Estimates, from a fitted model

# ML-estimated band gap [eV]; ML-estimated Debye temperature Θ_D [K]; ML-estimated bulk modulus [GPa]; ML-estimated average volume per atom [Å³]
K<sub>6</sub>Cu(TeO<sub>5</sub>)<sub>2</sub> is 2.5, 330, 51, 16.06
triclinic Ag<sub>2</sub>Sn(AuS<sub>2</sub>)<sub>2</sub> [#2] is 1.8, 140, 32.0, 22.3
orthorhombic NaTiAsO<sub>5</sub> [#33] is 3.3, 500, 81, 12.66
Eu(BiO2)2 is 1.7, 210, 40.9, 17.66
K<sub>3</sub>La<sub>5</sub>Nb<sub>6</sub>ZnO<sub>25</sub> is 3.7, 400, 96, 14.26
KDyPd<sub>6</sub>O<sub>8</sub> is 0.28, 370, 183, 12.32
Na2Ge2Cd3S8 is 2.9, 230, 32.7, 24.1
BaTi<sub>2</sub>(PO<sub>5</sub>)<sub>2</sub> is 3.3, 500, 75, 13.05